The following values are all machine-learning estimates of the named functional's results, rather than calculations or measurements. Some random noise has been added.

Question: For a Si–Mn defect pair (Si(O)–Mnᵢ) in rutile GeO₂, what is the E_bind for neutral defects (isolated defects minus complex) in ML-estimated HSE06 hybrid DFT? Answer: 2.3 eV.
As for interstitial W next to interstitial Zr in zinc-blende InP (F-43m), the E_bind for neutral defects (energy cost of separating the pair) with ML-estimated HSE06 hybrid DFT comes out at about 1.51 eV.
With the ML-estimated HSE06 hybrid DFT functional, the binding energy E_b (neutral defects, positive if bound) for interstitial B next to interstitial Ni in HfSiO4 (I41/amd) works out to about 1.3 eV.
In the ML-estimated HSE06 hybrid DFT description of Be replacing B adjacent to the Sc interstitial in h-boron nitride, the E$_b$ (isolated defects minus complex) for neutral defects is about 5.2 eV.
Density functional theory with ML-estimated HSE06 hybrid DFT puts the pairing energy (neutral pair from neutral constituents, energy cost of separating the pair) for the (Ag_{Ga}–O_{i}) defect complex in monoclinic gallia at about 0.2 eV.
Density functional theory with ML-estimated HSE06 hybrid DFT puts the binding energy (positive if they attract) (between neutral defects) for the oxygen–carbon complex (Oᵢ–C_{O}) in cubic Sc₂O₃ (Ia3̄) at about 3.4 eV.
Based on ML-estimated HSE06 hybrid DFT, the association energy (neutral defects, isolated defects minus complex) for a F dopant on an O site neighboring a S dopant on an O site in A-lanthana is estimated at 0.2 eV.
The ML-estimated HSE06 hybrid DFT data give the binding energy E<sub>b</sub> (energy released on pairing) for neutral defects for the Co<sub>i</sub>-C<sub>Sn</sub> associate in rutile stannic oxide (P4<sub>2</sub>/mnm, tetragonal) as 2.24 eV.
